Estimated by a model fitted to DFT

formula, method, work of separation [J/m²]
YSi2(001) [I41/amd] on a CaAg(001) [Cmcm] substrate, ML-estimated r2SCAN+rVV10, 1.93
Ti3Se4(10-10) [P63/m] on a Mo3Te4(01-12) [R-3] substrate, ML-estimated r2SCAN+rVV10, 1.28